Estimated by a model fitted to DFT

## B4 zinc(II) oxide, interstitial Li neighboring Ga incorporated on the Zn sublattice
ML-HSE06 results
complex binding energy (neutral defects, energy released on pairing): -0.56 eV

## beta-trisilicon tetranitride, Nb incorporated on the Si sublattice neighboring Hf incorporated on the Si sublattice
ML-estimated HSE06 results
remark: shallow levels aren't counted
(3-/2-) level relative to the valence band maximum: 5.45 eV

## alpha-quartz silicon dioxide, S incorporated on the O sublattice neighboring Re incorporated on the Si sublattice
surrogate HSE06 results
complex binding energy ((Re_Si–S_O)• from Re_Si• + S_O×, energy released on pairing): 0.79 eV

## zinc blende SiGe (F4̄3m), Si vacancy defect neighboring Al incorporated on the Ge sublattice, an ordered alloy
ML-HSE06 results
complex binding energy (neutral defects, energy released on pairing): 1.14 eV

## cubic indium(III) phosphide (F4̄3m), interstitial Li neighboring S incorporated on the P sublattice
ML-HSE06 results
complex binding energy ((S_P–Liᵢ)•• from S_P• + Liᵢ•, energy released on pairing): -0.44 eV

## zinc blende gallium(III) arsenide, N incorporated on the As sublattice neighboring Br incorporated on the As sublattice
ML-predicted HSE06 results
complex binding energy (neutral defects, energy released on pairing): 0.3 eV

## monoclinic ZrO2 (P21/c), Fe on Zr's site next to Hf on Zr's site
ML-estimated HSE06 results
remark: shallow levels aren't counted
(0/+) level's depth below the conduction band minimum: 4.31 eV

## ordered ferroelectric hafnium zirconate, migration of the Cu interstitial, doubly positive
ML-r2SCAN results
migration barrier: 1.71 eV

## monoclinic hafnium dioxide (P2₁/c), Mg incorporated on the Hf sublattice neighboring Lu incorporated on the Hf sublattice
estimated HSE06 results
remark: shallow levels aren't counted
(3-/-) level's depth below the conduction band minimum: 4.01 eV

## disilicon dinitride oxide (Cmc2₁), Si vacancy defect neighboring Sr incorporated on the Si sublattice
ML-HSE06 results
complex binding energy ((Sr_Si–Vac_Si)′′ from Sr_Si′′ + Vac_Si×, energy released on pairing): 2.53 eV

## YF3 (Pnma), S migration by the interstitial mechanism, orthorhombic, charge +2
ML-r2SCAN results
migration barrier: 1.16 eV

## wurtzite aluminium nitride (P6₃mc), Si incorporated on the N sublattice neighboring In incorporated on the Al sublattice
ML-predicted HSE06 results
complex binding energy ((In_Al–Si_N)•••• from In_Al× + Si_N••••, energy released on pairing): 0.93 eV

## α-quartz GeO2 (P3121), interstitial Ge next to interstitial O
ML-HSE06 results
complex binding energy (Fermi energy at the conduction band edge, energy released on pairing): 1.42 eV

## cubic Sc2O3 (Ia-3), Al on Sc's site next to Te on O's site
ML-HSE06 results
complex binding energy ((Al_Sc–Te_O)•••••• from Al_Sc• + Te_O•••• + h⁺, energy released on pairing): 1.27 eV

## diamond-cubic carbon, migration of the Cr interstitial, doubly positive
estimated r2SCAN results
migration barrier: 2.35 eV

## wurtzite gallium(III) nitride, Se incorporated on the N sublattice neighboring Se incorporated on the N sublattice
ML-estimated HSE06 results
complex binding energy (neutral defects, energy released on pairing): -0.44 eV